Surrogate-model predictions

According to ML-r2SCAN, the 0 state of Ge(i) in zinc-blende BAs has a migration barrier of 1.39 eV.
According to ML-estimated r2SCAN, In interstitial [+3] in 4H-SiC has a migration enthalpy of 2.28 eV.
According to ML-predicted HSE06, a complex of F occupying one N site and the O_N substitutional defect at nearest-neighbour separation in hexagonal BN (remark: shallow levels aren't counted) has a ε(+2/+1) above the valence band maximum of 1.75 eV.
At the ML-r2SCAN level, Pd interstitial [0] in WS2 (bulk 2H) shows a migration barrier of 1.15 eV.
At the ML-estimated r2SCAN level, Fe on interstitial sites carrying total charge +2 in Si3N4 (β-phase) shows a hopping barrier for long-range diffusion of 0.37 eV.
According to estimated HSE06, mobile interstitial Cd [0] in Sc2O3 (Ia-3) (bixbyite) has a diffusion barrier of 1.05 eV.
At the ML-predicted HSE06 level, Ta on the Si sublattice and N at a site normally held by Si side by side in zinc-blende SiGe (an ordered alloy) (remark: shallow levels aren't counted) shows a location of ε(0/-1) above the valence band edge of 0.91 eV.
According to ML-predicted HSE06, Si at an In site next to a Li_i interstitial in bixbyite In2O3 (Ia-3) has a stabilization energy of the pair in Si_In(+1) + Li_i(+1) → Si_In–Li_i(+2) of 0.1 eV.
According to ML-estimated r2SCAN, S migration by the interstitial mechanism in AlN (P63mc) (wurtzite, charge +2) has a migration barrier of 1.6 eV.
At the ML-predicted HSE06 level, lithium at a silicon site paired with yttrium in place of one silicon atom in α-quartz SiO2 shows an energy released by the reaction Li_Si(+1) + Y_Si(0) → Li_Si–Y_Si(+1) of 3.12 eV.
According to ML-predicted r2SCAN, Re on interstitial sites, q = +2 in bulk 2H-MoS2 has a kinetic barrier to long-range diffusion of 1.51 eV.
According to ML-estimated HSE06, interstitial H next to interstitial Li in rock-salt MgO has a binding energy with pair and constituents neutral of 3.26 eV.
At the ML-predicted HSE06 level, the Sr_Ti substitutional defect and the Mn interstitial side by side in anatase TiO2 (remark: shallow levels aren't counted) shows a E(0/-1) − E_VBM of 3.02 eV.
According to ML-DFT-HSE06, vanadium interstitial migration in diamond-cubic Si (Fd-3m) (+3 charge state) has a migration barrier of 1.35 eV.
According to ML-estimated HSE06, interstitial oxygen beside lutetium replacing an indium atom in InGaZnO4 (P2/m) (an ordered alloy) (remark: shallow levels aren't counted) has a transition level above valence band (0/-2) of 2.73 eV.
At the ML-predicted HSE06 level, substitutional Ge on the Si site with Ca on the Zr sublattice as its nearest neighbour in zircon (ZrSiO4) shows a binding energy associated with Ca_Zr(-2) + Ge_Si(0) → Ca_Zr–Ge_Si(-2) of 0.04 eV.
At the ML-predicted HSE06 level, the Ga_Zn substitutional defect directly beside the N interstitial in wurtzite ZnO shows a binding energy of the neutral pair of 1.6 eV.
At the estimated HSE06 level, Sn replacing a Hf atom paired with a Zn atom occupying a Si site in zircon-type HfSiO4 shows an equilibrium binding energy at the valence band's top of 0.04 eV.
At the ML-estimated r2SCAN level, substitutional Sn on the Au sublattice diffusing with a Au vacancy in Au (Fm-3m) (fcc) shows a long-range migration barrier of 0.69 eV.
At the estimated r2SCAN level, the +1 state of diffusing Pt interstitials in YF3 (orthorhombic) shows an energy barrier for diffusion (excluding formation) of 1.43 eV.
According to ML-estimated HSE06, the nearest-neighbour pair of Ca on the Hf sublattice and the N_i defect in monoclinic HfO2 (remark: shallow levels aren't counted) has a transition level above valence band (-3/-5) of 4.14 eV.
According to estimated HSE06, the 1NN complex of the Se monovacancy with an extra Co atom between lattice sites in zinc-blende ZnSe has an energy lowering upon pairing, v_Se(0) + Co_i(+1) → v_Se–Co_i(+1) of 0.78 eV.
According to ML-predicted HSE06, Mg substituting for Ge next to a Cr interstitial in quartz-type GeO2 has an energy gain upon Mg_Ge(0) + Cr_i(+2) → Mg_Ge–Cr_i(+2) of 1.79 eV.
According to ML-estimated HSE06, the nearest-neighbour pair of Mo on the Ga sublattice and Zr at a site normally held by Ga in beta-Ga2O3 (C2/m) has a Fermi-level-dependent binding energy at the conduction band's bottom of 0.08 eV.
According to estimated HSE06, the Be_Si-O_N pair in Si2N2O (Cmc21) has a binding energy of the neutral pair of 5.79 eV.
At the surrogate HSE06 level, the interstitial La atom with charge +3 in zinc-blende ZnS shows a diffusion barrier of 1.33 eV.
At the ML-HSE06 level, Mo on In's site next to interstitial N in cubic InP (F-43m) shows a binding energy associated with Mo_In(+1) + N_i(0) → Mo_In–N_i(+1) of 1.02 eV.
According to ML-predicted HSE06, interstitial Be beside a Mn atom occupying an Al site in α-Al2O3 (remark: shallow levels aren't counted) has a transition level above valence band (-1/-2) of 7.32 eV.
According to ML-r2SCAN, W(Ge) diffusing via V(Ge) carrying total charge +1 in Ge (diamond-cubic) has a migration barrier of 1.59 eV.
At the estimated HSE06 level, substitutional Ta on the In site next to the Cu_i defect in In0.5Ga0.5As, with In and Ga in alternate (001) planes (the real alloy is mostly random) shows a Fermi-level-dependent binding energy at the valence band's top of -0.48 eV.
At the ML-HSE06 level, F occupying one O site and C at a site normally held by Sr on neighbouring sites in tetragonal SrTiO3 (I4/mcm) (remark: shallow levels aren't counted) shows a position of the +1/-1 level above the VBM of 3.15 eV.
According to ML-HSE06, Sc on Ga's site next to interstitial O in wurtzite GaN (remark: shallow levels aren't counted) has a 0/-2 ionization level above the VBM of 2.49 eV.